Estimates only: a machine-learned model predicted what each named method would give, and no value below is a calculation or measurement. Some random noise has been added.

For the Cr(110)/VSi-terminated A15-structured V3Si(001) interface with hydrogen impurities at 6.1e14 cm⁻² (remark: this method has passed no lab check, and failed one on pairs that react), the estimated r2SCAN+rVV10 relaxed interfacial work of separation is about 3.8 J/m2.
Note that the estimated r²SCAN relaxed separation energy per unit area for K(110)/Ta-terminated TaN(0001) (tungsten carbide type) with carbon at 2.5 atoms per nm² between film and substrate (remark: not checked against measurements) is 1.50 J/m2.
System: TiN(001)/molybdenum disilicide-structured MoSi2(001) with chlorine impurities at 4.9e14 cm⁻² between film and substrate (remark: not checked against measurements); functional: estimated r²SCAN; interfacial work of separation: 0.2 J/m2.
According to estimated r2SCAN+rVV10, the relaxed interfacial work of separation for an interface holding chlorine impurities at 4.0e14 cm⁻² between Ru(0001) and X2 oxyorthosilicate-structured Y2SiO5(-111) (remark: this method failed a lab check: a work of adhesion's change between two substrates) equals 0.92 J/m2.
Method: estimated r²SCAN; property: interfacial work of separation; structure: a film of Pb(111) on Ti-terminated Mn5Si3-structured Ti5Si3(10-11) with sulfur at an areal density of 9.0 nm^-2 at the interface (remark: not checked against measurements); value: 0.22 J/m2.
The entry for the In(101)/Co2Si-structured Ni2Si(210) boundary decorated with sulfur at a dose of 3.2e14 cm^-2 (remark: this method has passed no lab check, and failed one on pairs that react) records the estimated r2SCAN+rVV10 work of separation after relaxation as about 1.26 J/m2.
The estimated r2SCAN+rVV10 prediction for the impurity-modified work of separation of the Ir(001)/rock salt-structured TiN(001) stack with a sheet density of 5.0e14 fluorine atoms per cm² between the layers (remark: this method has passed no lab check, and failed one on pairs that react) is 0.91 J/m2.
